Approximate values: calculated results with some random noise added.

The change in electron Schottky barrier height that approximate r2SCAN (VASP, relaxed) assigns to arsenic incorporated interstitially in an amorphous Ti0.50(Si,Ge)0.50 film contacting Si0.5Ge0.5 (site 2 of sample 21, with 2 titanium, 4 germanium and 2 silicon neighbors) is 0.05 eV.
For a system consisting of vanadium (V, which isn't a vacancy) on Si's site next to interstitial F in 4H-SiC (P63mc), the approximate HSE06 E_bind (neutral defects, > 0 is attractive) is 2.10 eV.
Note on O in an interfacial interstitial site of the Si0.5Ge0.5/Si(001) heterostructure (1.69×10¹⁴ per cm²) (remark: the alloy is an ordered stand-in): shift in band alignment of Si0.5Ge0.5 with respect to silicon with approximate HSE06 is 0.07 eV.
Note that the approximate r2SCAN ideal work of separation with unrelaxed surfaces for the interface between Sn3Ir and a-SiO2 (remark: a learned potential made the glass) is 0.1 J/m².
The approximate HSE06 result for the migration energy barrier Em parallel to the (1 0 0) plane of H migration by the interstitial mechanism in HfO2 (P21/c, monoclinic, charge +1) is 0.6 eV.
We consider migration of the Nb_{Ta}–v_{Ta} pair in bcc Ta, for which the approximate r2SCAN vacancy–solute binding energy (positive values indicate attraction) is -0.03 eV.
Based on approximate HSE06+SOC, the hole barrier from Al0.3125Ga0.6875N into In0.125Ga0.875N for the junction between AlGaN (31.25% Al) and InGaN (12.5% In), coherently strained to (0001)-oriented GaN (remark: this method failed a lab check: barrier for holes) is estimated at about -0.40 eV.
The table lists the approximate r2SCAN+rVV10 work of separation without relaxation for the RuAl (110)/ML WSe2 contact as about 1.5 J/m².
What does approximate r2SCAN give for the ideal work of separation with unrelaxed surfaces of the interface between crystalline WZrC2 and a-Al2O3, interfacial oxygen 2 nm⁻² (remark: a learned potential made the glass)? 2.60 J/m².
For a system consisting of Cu on Zn's site next to F on O's site in wurtzite ZnO (P63mc), the approximate PBE0 E(+1/0) - E_VBM is 2.6 eV.
Applied to interstitial H in alpha-quartz SiO2 (P3221), approximate r2SCAN gives the metastable E(+1/0) - E_VBM as about 3.96 eV.
The E_bind (neutral defects, > 0 is attractive) for the (Si_{B} + Si_{As}) complex in c-BAs, according to approximate HSE06, is 2.2 eV.
For Im-3m Ta (100) on Pnnm CuSe2 (010), approximate r2SCAN+rVV10 gives the work of separation per unit area as about 5.01 J/m².
We report the approximate r2SCAN E(-1/-2) - E_VBM for the (F_{O} + F_{O}) complex in theta-Al2O3 as 5.8 eV.
